| Compound | Space group | Functional | Longitudinal speed of sound [km/s] |
|---|---|---|---|
| Sc2CoNiGe2 | Imm2 | ML-r²SCAN | 5.87 |
| monoclinic K₃InSi₂Sn₅Ir₃ | No. 12 | ML-r²SCAN | 3.41 |
| Ag2YO4 | Fddd | ML-r2SCAN+U | 5.28 |
| Rb2PtF6 | P42/mnm | ML-r²SCAN | 2.87 |
| orthorhombic Er₂B₆PtAu₂ | No. 65 | ML-r²SCAN | 5.05 |
| hexagonal Mn₃Ru | No. 182 | ML-r²SCAN | 5.04 |
| tetragonal Sr₂Ca₅ZnCoBi₂N₄ | No. 107 | ML-r²SCAN | 4.76 |
| hexagonal Mg₄SnN₃ | No. 194 | ML-r²SCAN | 6.64 |
| orthorhombic CaMg₅Ga₂ | No. 71 | ML-r²SCAN | 5.28 |
| CoZnGe | F-43m | ML-r²SCAN | 4.88 |
| tetragonal Hf₂FePtSb₂ | No. 122 | ML-r²SCAN | 4.63 |
| cubic RaZr₃O₄F₆ | No. 225 | ML-r²SCAN | 6.15 |